# Surrogate-model predictions (not calculations)

ML-r²SCAN+rVV10 run on Rb₂Sb₂AlSe₆ (space group Pnnm) finished: valence-band density-of-states effective mass = 3.6 mₑ
ML-r²SCAN+U run on RbGeWO₅ (space group C2/c) finished: valence-band density-of-states effective mass = 7 mₑ
ML-r²SCAN+rVV10 run on Cd₄Ag₄Bi₃Cl₈F (space group P1̄) finished: valence-band density-of-states effective mass = 1.8 mₑ
ML-r²SCAN+rVV10 run on Li₃TlGa₂O₆ (space group Pmc2₁) finished: valence-band density-of-states effective mass = 5 mₑ
ML-r²SCAN+rVV10 run on RbAg2IrF6 (space group R-3) finished: valence-band density-of-states effective mass = 22 mₑ
ML-r²SCAN run on V₂S₂O₉ (space group P2₁/c) finished: valence-band density-of-states effective mass = 6 mₑ
ML-r²SCAN+rVV10 run on ordered CsCu₂SbBr₁.₅Cl₄.₅ (space group P6̄m2) finished: valence-band density-of-states effective mass = 8 mₑ
ML-r²SCAN+rVV10 run on RbNbBr₃Cl₃ (space group R3m) finished: valence-band density-of-states effective mass = 3.3 mₑ
ML-r²SCAN+U run on Cs₂Ir₂TeO₆ (space group C2/m) finished: valence-band density-of-states effective mass = 6 mₑ
ML-r²SCAN+rVV10 run on Al(HF₂)F₂ (space group C2/c) finished: valence-band density-of-states effective mass = 10 mₑ
ML-r²SCAN run on PbBe₄HfO₇ (space group P6₃mc) finished: valence-band density-of-states effective mass = 3.3 mₑ
ML-r²SCAN run on C11Ru4O24 (space group I41/a) finished: valence-band density-of-states effective mass = 15 mₑ